Surrogate-model predictions for possibly hypothetical materials

ML-DFT-r2SCAN gives TiC (space group P21/m) a universal anisotropy factor AU of 0.033.
ML-DFT-r2SCAN predicts that Zr₂Ca₃ (space group I4/mmm, #139) has a universal anisotropy factor AU of 1.46.
ML-DFT-r2SCAN predicts that PuPt2ZnAl (space group I-4m2) has a universal anisotropy factor AU of 0.69.
ML-DFT-r2SCAN predicts that Y₂CuSn₂ (space group C2/m, #12) has a universal anisotropy factor AU of 0.273.
ML-DFT-r2SCAN predicts that Sc₂Pt (space group I4/mmm, #139) has a universal anisotropy factor AU of 0.41.
ML-DFT-r2SCAN gives Y₄CoIr₂Zn (space group R3̄m, #166) a universal anisotropy factor AU of 0.064.
ML-DFT-r2SCAN predicts that GdZr₄In₃Ir₃Pd (space group Fmmm, #69) has a universal anisotropy factor AU of 0.39.
ML-DFT-r2SCAN predicts that La₆Zr₆Al₂₀Fe₃ (space group Cmmm, #65) has a universal anisotropy factor AU of 0.149.
ML-DFT-r2SCAN predicts that Cu₄HfO₄ (space group P4/mmm, #123) has a universal anisotropy factor AU of 5.5.
ML-DFT-r2SCAN predicts that Mn₅Ru (space group P2, #3) has a universal anisotropy factor AU of 0.95.
ML-r²SCAN+U predicts that Nd₂Co₂O₅ (space group Pnma, #62) has a universal anisotropy factor AU of 0.55.
ML-DFT-r2SCAN predicts that SmEr₃S₆ (space group P2₁/m, #11) has a universal anisotropy factor AU of 0.228.
ML-r²SCAN+rVV10 predicts that Pu₂LaRuTe₄ (space group P2/m, #10) has a universal anisotropy factor AU of 1.04.
ML-r²SCAN+rVV10 predicts that TlI₂ (space group I4₁/a, #88) has a universal anisotropy factor AU of 1.10.
ML-DFT-r2SCAN predicts that YNb₁₈Al₂W₃ (space group Pm3̄, #200) has a universal anisotropy factor AU of 0.241.
ML-DFT-r2SCAN predicts that Mn₃Ir₇ (space group Pmna, #53) has a universal anisotropy factor AU of 0.30.
ML-r²SCAN+rVV10 predicts that C16H14MgN4O2Se2 (space group P21/c) has a universal anisotropy factor AU of 3.4.
ML-DFT-r2SCAN predicts that V₃Mn₂S₂ (space group R3̄m, #166) has a universal anisotropy factor AU of 0.43.
ML-DFT-r2SCAN predicts that ScZrAg (space group P6̄2m, #189) has a universal anisotropy factor AU of 0.54.
ML-DFT-r2SCAN gives SnWS₄ (space group P2₁/c, #14) a universal anisotropy factor AU of 3.6.
ML-DFT-r2SCAN gives SrRu₃O₉ (space group P2₁/m, #11) a universal anisotropy factor AU of 0.64.
ML-DFT-r2SCAN predicts that Ga2CdAl (space group P4/mmm) has a universal anisotropy factor AU of 1.48.
ML-DFT-r2SCAN predicts that Sr2NiTlPO3 (space group P4/nmm) has a universal anisotropy factor AU of 0.69.
ML-DFT-r2SCAN gives Ti₃MoIr₂ (space group P4/mmm, #123) a universal anisotropy factor AU of 0.50.
ML-DFT-r2SCAN predicts that Ba₃Ag₂Cu₂ (space group C2/m, #12) has a universal anisotropy factor AU of 0.39.
ML-DFT-r2SCAN predicts that YNiPt₃ (space group I4mm, #107) has a universal anisotropy factor AU of 0.29.
ML-DFT-r2SCAN gives PtAl₃ (space group Pm3̄m, #221) a universal anisotropy factor AU of 1.48.
ML-r²SCAN+rVV10 gives RbTaMoSe₂S₂ (space group R3̄, #148) a universal anisotropy factor AU of 2.77.
ML-DFT-r2SCAN gives LaNiAu (space group Imma, #74) a universal anisotropy factor AU of 0.73.
ML-DFT-r2SCAN gives Mg₂FeB₉Ir₉ (space group Pmn2₁, #31) a universal anisotropy factor AU of 0.56.
ML-DFT-r2SCAN gives Al₄S₉ (space group F4̄3m, #216) a universal anisotropy factor AU of 0.81.
ML-DFT-r2SCAN gives ErLiPb (space group F4̄3m, #216) a universal anisotropy factor AU of 0.275.